## FrY(CO3)2 (P-31m, trigonal)
ML-DFT (r2SCAN) results
hole mass: 3.6 m_e

## Dy2Nb3Ge4 (Pnma, orthorhombic), (101) surface
ML-DFT (r2SCAN) results
work function: 3.53 eV

## LaMoGe (I4/mmm, tetragonal), neutral V_{Ge} center, Ge-rich
ML-DFT (r2SCAN) results
formation energy: 3.32 eV

## Mg2AlCd2RhN2O4 (Cmc21, orthorhombic)
ML-DFT (r2SCAN) results
remark: without LO-TO splitting
highest zone-center phonon frequency: 824 cm-1

## Mn2Al12Zn4Rh3 (I4/mcm, tetragonal)
ML-DFT (r2SCAN) results
bulk modulus: 116 GPa

## InAlN2 (Pmc21), N on Al's site, in the growth that favours it most
ML-r²SCAN with HSE06 band edges results
remark: further charges may be stable
formation energy with Fermi level in mid gap: 6.70 eV

## Rb2TaTe3O12 (R-3m, rhombohedral)
ML-DFT (r2SCAN) results
plasma frequency: 1.99 eV

## BaPd5Ge3 (Cmcm), (100) surface
ML-DFT (r2SCAN) results
surface energy: 1.09 J/m2

## K2PbTe3O12 (R-3m, rhombohedral), neutral V_{Te} center, Te-rich
ML-DFT (r2SCAN) results
formation energy: 9.49 eV

## YIr on AlSb(110)
ML-DFT (r2SCAN) results
interface energy: -0.06 J/m²

## Ni2GeP (Pbcm)
ML-DFT (r2SCAN) results
estimated band gap: 0.00 eV

## CdZnGe2P4 (I-4, tetragonal), Co_{Cd} center, at the chemical potential limit most favorable to the defect
ML-r²SCAN with HSE06 band edges results
remark: further charges may be stable
formation energy with Fermi level in mid gap: 1.26 eV